A fitted model's guesses (not first-principles results).

[ML-r2SCAN+rVV10] amorphous Hf77Zr15Lu5Al3 oxide (remark: a learned potential made the glass): density ρ = 8.8 g cm⁻³
[ML-r2SCAN+rVV10] In0.54Mg0.46 glass (remark: a learned potential made the glass): density ρ = 4.8 g cm⁻³
[ML-r2SCAN] amorphous Fe71La16Si13 (remark: a learned potential made the glass): density ρ = 6.7 g cm⁻³
[ML-r2SCAN] Ni0.93Sb0.07 glass (remark: a learned potential made the glass): density ρ = 9.1 g cm⁻³
[ML-r2SCAN] amorphous Fe56Co20Zr20Sn4 (remark: a learned potential made the glass): density ρ = 7.7 g cm⁻³
[ML-r2SCAN+rVV10] Al0.58Hf0.35Si0.07O1.71 glass (remark: a learned potential made the glass): density ρ = 5.7 g cm⁻³
[ML-r2SCAN+rVV10] amorphous In55Cu29Al16 oxide (remark: a learned potential made the glass): density ρ = 6.1 g cm⁻³
[ML-r2SCAN+rVV10] Ge0.42Bi0.35Ti0.23O1.825 glass (remark: a learned potential made the glass): density ρ = 5.9 g cm⁻³
[ML-r2SCAN+rVV10] Ba0.71Si0.29O1.29 glass (remark: a learned potential made the glass): density ρ = 5.0 g cm⁻³
[ML-r2SCAN] Ni0.93N0.07 glass (remark: a learned potential made the glass): density ρ = 8.7 g cm⁻³
[ML-r2SCAN] Ni0.76Mg0.16Si0.08 glass (remark: a learned potential made the glass): density ρ = 7.2 g cm⁻³
[ML-r2SCAN+rVV10] SiAlBOxNy glass (Si:Al:B = 70:19:11, O:N = 88:12) (remark: a learned potential made the glass): density ρ = 2.4 g cm⁻³
[ML-r2SCAN] Mo0.58Ti0.27Al0.15 glass (remark: a learned potential made the glass): density ρ = 7.5 g cm⁻³
[ML-r2SCAN+rVV10] amorphous Zn64Ga22Ni14 oxide (remark: a learned potential made the glass): density ρ = 5.4 g cm⁻³
[ML-r2SCAN+rVV10] Si0.39Li0.33W0.28O1.785 glass (remark: a learned potential made the glass): density ρ = 3.9 g cm⁻³
[ML-r2SCAN+rVV10] amorphous Sn25As5Se57Te13 (remark: a learned potential made the glass): density ρ = 5.1 g cm⁻³
[ML-r2SCAN] Fe0.73Sr0.07Hf0.04Si0.16 glass (remark: a learned potential made the glass): density ρ = 6.8 g cm⁻³
[ML-r2SCAN+rVV10] La0.43Ta0.39Mg0.11Hf0.07O1.87 glass (remark: a learned potential made the glass): density ρ = 7.1 g cm⁻³
[ML-r2SCAN+rVV10] amorphous Si42Se31S27 (remark: a learned potential made the glass): density ρ = 2.6 g cm⁻³
[ML-r2SCAN+rVV10] Ta0.45Hf0.34Nb0.16Te0.05O2.305 glass (remark: a learned potential made the glass): density ρ = 7.4 g cm⁻³
[ML-r2SCAN+rVV10] ZrSiOxNy glass (Zr:Si = 58:42, O:N = 92:8) (remark: a learned potential made the glass): density ρ = 4.2 g cm⁻³
[ML-r2SCAN+rVV10] amorphous Ge62Cu30Si4La4 oxide (remark: a learned potential made the glass): density ρ = 4.4 g cm⁻³
[ML-r2SCAN+rVV10] Ge0.38Sb0.21Te0.21Se0.2 glass (remark: a learned potential made the glass): density ρ = 5.4 g cm⁻³
[ML-r2SCAN+rVV10] Si–S glass (40 at.% Si and 60 at.% S) (remark: a learned potential made the glass): density ρ = 2.0 g cm⁻³